crystal & symmetry & theory & remark & result \\
\hline
Cu$_{6}$PbPt$_{5}$ZnZr$_{2}$ & Immm & ML-r2SCAN meta-GGA & - & plasma energy 3.73 eV \\
LaGa$_{2}$(10-12) covered by titanium nitride (100), fit 4 & - & ML-r2SCAN+rVV10 & this method failed a lab check & separation work 1.41 J m⁻² \\